Surrogate-model predictions

We ran surrogate DFT-HSE06 on Cd on Hf's site next to Sc on Hf's site in monoclinic HfO2 in P21/c and found that its binding energy for neutral defects (energy released on pairing) is 0.74 eV.